Q: What does ML-r2SCAN+rVV10 with HSE06 band edges give for Pmc21 InGaN2(110) [wurtzite (10-10)] on I4/mmm KrF2(101)?
A: The valence band step from KrF$_{2}$ to InGaN$_{2}$ is 1.83 eV.

Task: estimate the ML-DFT-r2SCAN result for the (100) surface of Sc$_{3}$Al$_{2}$Co$_{8}$AsRu$_{2}$ (#129).
Answer: γ$_{surf}$ 2.07 J m-2

Task: estimate the ML-DFT-r2SCAN result for MnCu$_{2}$S$_{2}$ (#141).
Answer: predicted electronic band gap 1.18 eV

Q: What does ML-DFT-HSE06 give for a nickel vacancy (V$_{Ni}$) in C$_{19}$H$_{20}$Ni (#36) (remark: further charges may be stable)?
A: The (0/+) level relative to the valence band maximum is 0.31 eV.

Task: estimate the ML-r2SCAN+rVV10 result for the cubic FeCo(110)/orthorhombic LaRh(010) interface (remark: this method failed a lab check).
Answer: separation work 2.49 J m-2

Q: What does ML-HSE06+SOC give for GaSb/AlP on GaAs(001) (remark: this method failed a lab check)?
A: The valence band step from AlP to GaSb is 1.99 eV.

Q: What does ML-GW (G0W0@HSE06) give for C12H9Cl2CuN3S (Cc)?
A: The predicted electronic band gap is 3.64 eV.

Q: What does ML-r2SCAN+rVV10 give for the (111) surface of Cu$_{3}$In$_{3}$Tl$_{2}$P$_{2}$S$_{6}$ (#121)?
A: The γ$_{surf}$ is 0.59 J m-2.